Surrogate-model predictions

compound & symmetry & system & functional & remark & (−3/−2) defect level above the top of the valence band [eV] \\
\hline
monoclinic HfO2 & P21/c & B on Hf's site next to Y on Hf's site & surrogate hybrid DFT (HSE06) & shallow levels aren't counted & 5.57 \\